{"formula": "CaV2(PO4)2", "sg": "C2/c", "case": "V migration by the vacancy mechanism, charge: 2, path: the easiest", "xc": "ML-HSE06 on a learned potential's paths", "migration barrier [eV]": 1.79}
{"formula": "Al2AsP", "sg": "P-4m2, #115", "case": "vacancy-mediated Al self-diffusion, ion charge: 3, path: the easiest", "xc": "ML-r2SCAN on a learned potential's paths", "migration barrier [eV]": 1.66}
{"formula": "TmAgMo2O8", "sg": "P2/c", "case": "Mo migration by the vacancy mechanism, charge: 2, path: the easiest", "xc": "ML-r2SCAN on a learned potential's paths", "migration barrier [eV]": 2.10}
{"formula": "YF3", "sg": "Pnma", "case": "F migration by the vacancy mechanism, charge: -1, path: the easiest", "xc": "ML-r2SCAN on a learned potential's paths", "migration barrier [eV]": 0.17}